# Output of a DFT surrogate for materials that may not exist

compound, theory, Φ_Bn [eV]
Pt(001) on TiO2(100) (rutile structure), ML-r2SCAN+rVV10 with HSE06 band edges, 0.6
V(110) on ZnO(11−20) (wurtzite structure), ML-r2SCAN+rVV10 with HSE06 band edges, -0.3
Sb (0001) on Ti-terminated orthorhombic perovskite-type CaTiO3 (010), ML-r2SCAN+rVV10 with HSE06 band edges, 1.0
Cu3Au (111) on rock salt-type KBr (001), ML-r2SCAN+rVV10 with HSE06 band edges, 2.6
Rh (001) on rock salt-type BaO (110), ML-r2SCAN+rVV10 with HSE06 band edges, 1.0
Al (001) on berlinite-type AlPO4 (10−12), ML-r2SCAN+rVV10 with HSE06 band edges, 2.3
CuPd(110) on Sn-ended SrSnO3(010) (orthorhombic perovskite structure), ML-r2SCAN+rVV10 with HSE06 band edges, 1.3
CuPd (110) on litharge-type SnO (001), ML-r2SCAN+rVV10 with HSE06 band edges, -0.2
Cu (111) on orthorhombic perovskite-type LaScO3 (001), ML-r2SCAN+rVV10 with HSE06 band edges, 2.5
Cu (111) on zinc blende-type BP (110), ML-r2SCAN+rVV10 with HSE06 band edges, 1.3
Y (0001) on rock salt-type BaO (001), ML-r2SCAN+rVV10 with HSE06 band edges, -0.1
Nb (110) on zircon-type YPO4 (100), ML-r2SCAN+rVV10 with HSE06 band edges, 3.1
Pb (001) on X1 oxyorthosilicate-type La2SiO5 (−101), ML-r2SCAN+rVV10 with HSE06 band edges, 2.8
Al3Sc(111) on TiO2(101) (anatase structure), ML-r2SCAN+rVV10 with HSE06 band edges, 0.0
Pb (111) on rutile-type SnO2 (110), ML-r2SCAN+rVV10 with HSE06 band edges, -0.5
RuAl (110) on fluorite-type CdF2 (111), ML-r2SCAN+rVV10 with HSE06 band edges, 0.3